All results below come from a machine-learned surrogate that estimates what the named method would give; none is a calculation or measurement. Some random noise has been added.

For an extra Mo atom between lattice sites directly beside an extra Zr atom between lattice sites in 3C-SiC (remark: all defects neutral), we find the ML-HSE06 defect-defect binding energy to be about 3.6 eV.
The interfacial segregation energy for an extra Sc atom between lattice sites at the junction of CaGe and Si(110) (remark: an idealized interface), according to ML-r2SCAN, is -1.7 eV.
Our ML-HSE06 estimate of the defect binding energy (pair and separate parts all uncharged, positive means bound) for Si containing Nb on the Si sublattice and an extra Ta atom between lattice sites as nearest neighbours is 1.8 eV.
For the Sb-on-Si substitution at the boundary between Si(001) and a film of Er2Pt (relaxed from COD 1524412) (remark: an idealized interface), ML-r2SCAN gives the energy of segregation (dopant at the optimal interface site minus dopant in the semiconductor) as -0.9 eV.
Q: What is the ML-r2SCAN bulk-to-interface transfer energy (dopant energy at the best interface site minus that in the semiconductor) for Zn at a site normally held by Ge at the interface that Ge(001) forms with Sc3Si5 (remark: an idealized interface)? A: -1.3 eV.
Here the work of separation after relaxation for V-ended V3Si(001) (A15 structure) coated with Mg(0001), with B at an areal density of 6.4 nm^-2 at the boundary (remark: not checked against measurements) is given by ML-r2SCAN as 2.3 J/m².
For a film of Sn(100) on Hf-ended SrHfO3(101) (orthorhombic perovskite structure) with 9.0e14 atoms/cm² of Cl at the interface (remark: this method failed a lab check: a work of adhesion's change between two substrates), we find the ML-r2SCAN+rVV10 interfacial work of separation to be about 0.93 J/m².
The ML-r2SCAN interface segregation energy (referenced to the dopant inside the semiconductor, negative if the best interface site attracts it) for the In_Si substitutional defect placed at the Ni3Ge-on-Si(111) interface (remark: an idealized interface) is -1.15 eV.
For a film of Cu(001) on rutile-type SnO2(110) with a sheet density of 4.7e14 N atoms per cm² at the interface (remark: not checked against measurements), ML-r2SCAN gives the relaxed interfacial work of separation as about 0.5 J/m².
